Neural-network predictions for possibly hypothetical materials

Calculations on a neutral vacancy on the sulfur sublattice (VS) in Al2HfS5 [I4/m, no. 87] (in the sulfur-rich limit) with ML-r2SCAN+rVV10 yield a formation energy of 3.23 eV.
With ML-DFT-r2SCAN, we obtain for CoCu4Au5 [P4/mmm, no. 123] a predicted band gap of 0.00 eV.
Calculations on migration of the magnesium interstitial in MgB4O7 [Ama2, no. 40] (ion charge: 2, path: the easiest) with ML-r2SCAN on a learned potential's paths yield a migration barrier of 1.40 eV.
Calculations on the β-Al1.5In0.25Ga0.25O3–β-AlIn0.25Ga0.75O3 heterointerface (substrate: β-AlIn0.5Ga0.5O3(010)) with an ML model of a dielectric-dependent hybrid with spin–orbit coupling (remark: this method failed a lab check) yield a conduction band step from the first layer to the second layer of -0.34 eV.
Calculations on Cu3Au(111) deposited on NbSi2(0001) with ML-r2SCAN+rVV10 (remark: this method failed a lab check) yield a work of separation W_sep of 3.17 J/m^2.
Calculations on Rh(111) deposited on WO2(100) with ML-r2SCAN+rVV10 (remark: this method failed a lab check) yield a work of separation W_sep of 2.28 J/m^2.
Calculations on platinum containing dissolved manganese at 900 kelvin with ML-DFT-r2SCAN yield a free energy change per solute atom on segregation from the bulk to grain boundaries of 0.09 eV.
With ML-DFT-r2SCAN, we obtain for a LaAu/Al2O3 stack (remark: a learned potential made the glass) a W_sep (unrelaxed) of 2.52 J/m^2.
With ML-r2SCAN with HSE06's shift, we obtain for amorphous indium strontium germanium gallium oxide (Sr/(In+Sr+Ge+Ga) = 0.32, Ge/(In+Sr+Ge+Ga) = 0.06, Ga/(In+Sr+Ge+Ga) = 0.05) (remark: a learned potential made the glass; this method failed a lab check) a predicted Tauc optical gap of 2.66 eV.
With ML-DFT-r2SCAN, we obtain for cobalt containing dissolved phosphorus at 450 kelvin a free energy change per solute atom on segregation from the bulk to grain boundaries of -0.90 eV.
With ML-r2SCAN+U, we obtain for LiCdNiF8 [I-4] an electron effective mass m* of 9.6 mₑ.
With ML-DFT-r2SCAN, we obtain for Tl3Ir on amorphous SiO2 (remark: a learned potential made the glass) a W_sep (unrelaxed) of 0.13 J/m^2.